Machine-learning estimates, not calculations

crystal & functional & remark & result \\
\hline
IrO$_2$(100) on a Pd$_{13}$Te$_3$(111) substrate & estimated r²SCAN+rVV10 & - & work of separation per unit area 2.1 J m-2 \\
Zr(10$\bar{1}$1) on an AgAlTe$_2$(101) substrate & estimated r²SCAN+rVV10 & this method failed a lab check: work of separation & work of separation per unit area 2.1 J m-2 \\
TaSe$_3$(001) on a BaBiO$_3$(111) substrate & estimated r²SCAN+rVV10 & this method failed a lab check: work of separation & work of separation per unit area 0.9 J m-2 \\
BaAg$_2$(112) on an Ir(100) substrate & estimated r²SCAN+rVV10 & - & work of separation per unit area 3 J m-2 \\
MoP(10$\bar{1}$1) on a PtS$_2$(0001) substrate & estimated r²SCAN+rVV10 & this method failed a lab check: work of separation & work of separation per unit area 1.5 J m-2 \\
hexagonal MoTe$_2$(0001) on a CaH$_2$(001) substrate & estimated r²SCAN+rVV10 & - & work of separation per unit area 0.4 J m-2 \\
TmIn$_3$(110) on an In(110) substrate & estimated r²SCAN+rVV10 & - & work of separation per unit area 1.4 J m-2 \\
TaMoN(001) on a Cr$_3$Si(100) substrate & estimated r²SCAN+rVV10 & - & work of separation per unit area 3.4 J m-2 \\
TiAl(101) on a Si(110) substrate & estimated r²SCAN+rVV10 & this method failed a lab check: work of separation & work of separation per unit area 3 J m-2 \\
GdSb(100) on a SrCuAs(0001) substrate & estimated r²SCAN+rVV10 & this method failed a lab check: work of separation & work of separation per unit area 0.8 J m-2 \\
NiAl(110) on an YF$_3$(111) substrate & estimated r²SCAN+rVV10 & this method failed a lab check: a work of adhesion's change between two substrates & interface separation energy 0.7 J m-2 \\
PtGe$_2$(110) on a CuInO$_2$(11$\bar{2}$0) substrate & estimated r²SCAN+rVV10 & this method failed a lab check: work of separation & work of separation per unit area 1.3 J m-2 \\
WB(001) on a RbCl(100) substrate & estimated r²SCAN+rVV10 & this method failed a lab check: work of separation & work of separation per unit area 0.4 J m-2 \\
Sc$_3$InN(110) on a Ta$_5$Si$_3$(110) substrate & estimated r²SCAN+rVV10 & - & work of separation per unit area 2.6 J m-2 \\
MoC(10$\bar{1}$0) on a ThN(100) substrate & estimated r²SCAN+rVV10 & - & work of separation per unit area 3.2 J m-2 \\
P63/mmc Pt2B(0001) on Pm-3m AuZn(110) & estimated r²SCAN+rVV10 & - & work of separation per unit area 3.4 J m-2 \\
I-42d AgAlS2(101) on F-43m ZnSe(110) & estimated r²SCAN+rVV10 & - & work of separation per unit area 0.4 J m-2 \\
Mo$_2$B(211) on a Cu$_3$TaSe$_4$(100) substrate & estimated r²SCAN+rVV10 & this method failed a lab check: work of separation & work of separation per unit area 1.7 J m-2 \\
Cd(0001) on Ca-ended CaSnO3(010) (orthorhombic perovskite structure) & estimated r²SCAN+rVV10 & this method failed a lab check: a work of adhesion's change between two substrates & interface separation energy 0.7 J m-2 \\
R-3m HgIn(01-12) on P42/mnm SnO2(101) & estimated r²SCAN+rVV10 & this method failed a lab check: work of separation & work of separation per unit area 1.3 J m-2 \\
TaAs(001) on a KTaO$_3$(100) substrate & estimated r²SCAN+rVV10 & this method failed a lab check: work of separation & work of separation per unit area 0.4 J m-2 \\
V$_6$Si$_5$(010) on a WC(10$\bar{1}$0) substrate & estimated r²SCAN+rVV10 & - & work of separation per unit area 4.4 J m-2 \\
1T'-MoTe$_2$(001) on a NiB(010) substrate & estimated r²SCAN+rVV10 & - & work of separation per unit area 0.8 J m-2 \\
RbF(100) on a ZnAs$_2$(100) substrate & estimated r²SCAN+rVV10 & - & work of separation per unit area 0.4 J m-2 \\
Ni$_3$Se$_2$(01$\bar{1}$2) on a RbHoSe$_2$(10$\bar{1}$4) substrate & estimated r²SCAN+rVV10 & this method failed a lab check: work of separation & work of separation per unit area 0.4 J m-2 \\
SrMg$_2$N$_2$(0001) on a MgI$_2$(0001) substrate & estimated r²SCAN+rVV10 & - & work of separation per unit area 0.2 J m-2 \\
Ga(010) on a LiTaO$_3$(10$\bar{1}$0) substrate & estimated r²SCAN+rVV10 & this method failed a lab check: a work of adhesion's change between two substrates & interface separation energy 0.7 J m-2 \\
Ba$_2$ZrS$_4$(001) on a Si$_2$CN$_4$(100) substrate & estimated r²SCAN+rVV10 & - & work of separation per unit area 0.7 J m-2 \\
Sr$_3$SnO(100) on an Ag$_2$SeO$_4$(111) substrate & estimated r²SCAN+rVV10 & this method failed a lab check: work of separation & work of separation per unit area 2.9 J m-2 \\
MgI$_2$(0001) on a KF(100) substrate & estimated r²SCAN+rVV10 & - & work of separation per unit area 0.2 J m-2 \\
orthorhombic BaTiO$_3$(010) on an In$_6$S$_7$(100) substrate & estimated r²SCAN+rVV10 & - & work of separation per unit area 0.7 J m-2 \\
SrPd$_2$(100) on a TiO$_2$(100) [P4$_2$/mnm] substrate & estimated r²SCAN+rVV10 & this method failed a lab check: work of separation & work of separation per unit area 1.2 J m-2 \\